# Learned estimates of DFT results for known or invented materials (not simulated directly)

At the ML-r2SCAN level, the point defect V$_{In}^{0}$ in ZrIn [No. 129] (In-rich) shows a formation energy E$_f$ of 2.07 eV.

At the ML-r2SCAN level, the point defect V$_{Ir}^{0}$ in BaNiIrO$_4$ [No. 202] (Ir-rich) shows a formation energy E$_f$ of 1.11 eV.

At the ML-r2SCAN level, the point defect V$_{H}^{0}$ in C$_4$H$_4$N$_4$O [No. 14] (H-rich) shows a formation energy E$_f$ of 2.17 eV.

At the ML-r2SCAN level, the point defect V$_{Si}^{0}$ in Ir$_2$Si$_3$ [No. 12] (Si-rich) shows a formation energy E$_f$ of 1.67 eV.

At the ML-r2SCAN level, the point defect V$_{La}^{0}$ in La$_{15}$Lu$_5$In$_{12}$S$_4$ [No. 2] (La-rich) shows a formation energy E$_f$ of 1.81 eV.

According to ML-r2SCAN, the point defect V$_{O}^{0}$ in MgPtAu$_2$O$_4$ [No. 10] (O-rich) has a formation energy E$_f$ of 2.65 eV.

According to ML-r2SCAN, the point defect V$_{Ca}^{0}$ in CaAg$_9$Sn$_2$ [No. 166] (Ca-rich) has a formation energy E$_f$ of 2.54 eV.

According to ML-r2SCAN, the point defect V$_{Al}^{0}$ in WAl$_{12}$ [No. 204] (Al-rich) has a formation energy E$_f$ of 1.72 eV.

According to ML-r²SCAN+rVV10, the point defect V$_{P}^{0}$ in Ga$_3$AsP$_2$ [No. 186] (P-rich) has a formation energy E$_f$ of 3.90 eV.

According to ML-r2SCAN, the point defect V$_{Co}^{0}$ in CoFe$_2$Cu [No. 123] (Co-rich) has a formation energy E$_f$ of 1.81 eV.

According to ML-r2SCAN, a neutral missing N atom (v_N) in Ca2AgN [P2_1/m] (N-rich) has a formation energy E$_f$ of 1.69 eV.

At the ML-r2SCAN level, the point defect V$_{Al}^{0}$ in Ba$_2$Y$_4$TiAl$_3$N [No. 62] (Al-rich) shows a formation energy E$_f$ of 2.13 eV.

At the ML-r²SCAN+U+rVV10 level, the point defect V$_{Fr}^{0}$ in FrFe$_2$Cl$_7$ [No. 11] (Fr-rich) shows a formation energy E$_f$ of 6.24 eV.

According to ML-r2SCAN, the point defect V$_{Ba}^{0}$ in Ba$_2$B$_{10}$O$_{17}$ [No. 2] (Ba-rich) has a formation energy E$_f$ of 12.04 eV.

At the ML-r2SCAN level, the point defect V$_{Sc}^{0}$ in ScTiMn$_4$ [No. 216] (Sc-rich) shows a formation energy E$_f$ of 3.51 eV.

According to ML-r2SCAN, the point defect V$_{Ti}^{0}$ in Ti$_8$Cu$_7$Sn$_7$Pd$_4$ [No. 194] (Ti-rich) has a formation energy E$_f$ of 1.07 eV.